ML estimates for possibly hypothetical materials (not first-principles results)

Calculations on a S-on-Ag antisite defect in orthorhombic Ag<sub>2</sub>NdS<sub>3</sub>Tl (#62) with ML-r2SCAN with HSE06 band edges (remark: further charges may be stable; 4f levels left out) yield a (0/-1) charge transition level above the VBM of 0.5 eV.
With ML-r2SCAN+U and HSE06, we obtain for monoclinic Br<sub>20</sub>Mo<sub>3</sub>RhTa<sub>4</sub> (#8) a static dielectric constant ε<sub>0</sub> of 6.4.
Calculations on NiAl(110) on TaN(110) (rock salt structure) with ML-r2SCAN+rVV10 (remark: this method failed a lab check) yield a work of separation (WoS) of 3.3 J m⁻².
Calculations on glassy Si-Al-O-N (cation ratio Si:Al = 59:41, N/(N+O) = 0.74) with ML-r²SCAN (remark: a learned potential made the glass) yield a low-frequency dielectric constant of 9.